These calculated values have been blurred a little, so none is exact

We ran approximate HSE06 on a pair made of H at an interstitial site and Sr replacing La (Hᵢ–Sr_La) in A-type lanthanum sesquioxide and found that its transition level above valence band (0/-2) is 3.72 eV.

We ran approximate HSE06 on a pair made of Ti replacing Zr and Si replacing Zr (TiZr–SiZr) in baddeleyite (zirconium(IV) oxide) (remark: some electrons of Si_Zr–Ti_Zr(-2) may be the host's own) and found that its transition level above valence band (-1/-2) is 5.15 eV.

We ran approximate HSE06 on a pair made of Zn replacing Sn and Nb replacing Sn (ZnSn–NbSn) in cassiterite (tin(IV) oxide) and found that its transition level above valence band (0/-1) is 0.95 eV.

When P on C's site next to Si on C's site in C in Fd-3m is calculated with approximate HSE06, the transition level above valence band (+1/-1) is 4.61 eV.

We ran approximate HSE06 on a pair made of Ge replacing Si and F replacing C (GeSi–FC) in 4H-carborundum in P6₃mc and found that its transition level above valence band (0/-1) is 3.16 eV.

We ran approximate HSE06 on Ta on Hf's site next to Zr on Hf's site in HfO2 in Pca21 (remark: some electrons of Ta_Hf–Zr_Hf(-4) may be the host's own) and found that its transition level above valence band (-3/-4) is 5.55 eV.